About these data: all values are estimated by a machine-learned model of the named method and are neither calculated nor measured. Some random noise has been added.

The segregation energy per atom (most stable interface position minus a position inside the semiconductor) for nitrogen at an interstitial site at the SiGe (001) face beneath a layer of Pt2Si (ThH2 type) (remark: an idealized interface), according to surrogate r2SCAN meta-GGA, is -0.9 eV.
The entry for a vacancy decorated with one Sn and three N on adjacent substitutional sites in diamond-cubic Ge (remark: all defects neutral) records the surrogate HSE06 hybrid DFT total cluster binding energy as about 5.7 eV.
The surrogate r2SCAN meta-GGA impurity-modified work of separation for In (101)/SrO (001) (rock salt type) with fluorine at a coverage of 0.62 ML between film and substrate (remark: not checked against measurements) is 1.0 J/m².
Evaluating the pairing energy (neutral defects, > 0 is attractive) for the Ga–S complex (Ga_{Ge}–S_{i}) in germanium with surrogate HSE06 hybrid DFT gives 0.66 eV.
Next is a nearest-neighbor Alᵢ–C_N pair in beta-Si₃N₄, where surrogate HSE06 hybrid DFT puts the binding energy (positive if they attract) (between neutral defects) at 4.74 eV.
In surrogate r2SCAN meta-GGA, the interfacial work of separation (both surfaces relaxed, impurity retained by the one that binds it more strongly) associated with a film of TiN (001) on ReB2 (11-20) (rhenium diboride type) with 8.0 atoms of hydrogen per square nanometre at the interface (remark: not checked against measurements) is 0.8 J/m².
In the case of a defect pair of Ba replacing B and an interstitial vanadium atom in c-BN, the binding energy (neutral pair from neutral constituents, positive if bound) from surrogate HSE06 hybrid DFT is about 5.39 eV.
When the copper interstitial at the Si (001) face beneath a layer of NbIr (relaxed from COD 2310164) (remark: an idealized interface) is treated with surrogate r2SCAN meta-GGA, the solute segregation energy (energy with the dopant at its preferred interface site less that with it in the semiconductor) is -1.1 eV.
Modelling a substitutional sulfur atom at the plane of contact between RhBi and Si (001) (remark: an idealized interface) with surrogate r2SCAN meta-GGA, one finds that the bulk-to-interface segregation energy is about -1.3 eV.
For a system consisting of the oxygen interstitial in the interfacial region of Cr/Ge (111) (remark: an idealized interface), the surrogate r2SCAN meta-GGA solute segregation energy (energy with the dopant at its preferred interface site less that with it in the semiconductor) is about -0.4 eV.
According to surrogate HSE06 hybrid DFT, the binding energy E_b (neutral defects, positive means attraction) for substitutional Fe next to substitutional Ge in diamond cubic Si equals -0.05 eV.
Result for the Ta (110)/MoN (10-10) (δ-MoN type) interface with 4.7e14 nitrogen atoms per square centimetre (remark: this method has passed no lab check, and failed one on pairs that react), surrogate r²SCAN+rVV10 level, relaxed work of separation: 2.2 J/m².
Density functional theory with surrogate r2SCAN meta-GGA puts the energy of segregation (dopant at the optimal interface site minus dopant in the semiconductor) for the indium-on-Ge substitution at the plane of contact between Os and Ge (111) (remark: an idealized interface) at -0.9 eV.
We report the surrogate r²SCAN+rVV10 film-substrate work of separation (including relaxation, with the impurity remaining on the surface where it is more stable) for an overlayer of TiAl (101) on BeAl2O4 (101) (olivine type) with 6.2 carbon atoms per square nanometre at the buried interface (remark: this method failed a lab check: a work of adhesion's change between two substrates) as 1.9 J/m².
For the binding energy (positive if they attract) (between neutral defects) for fluorine in an interstitial position paired with lithium in an interstitial position in zinc blende SiC, the surrogate HSE06 hybrid DFT value is about 1.9 eV.
